Values estimated by a neural network for possibly hypothetical materials (not first-principles results):

| Formula | Space group | Theory | Resistivity ρ at 300 K [uOhm cm] |
|---|---|---|---|
| NiAuSb2 | P-3m1 | ML-r²SCAN | 13.1 |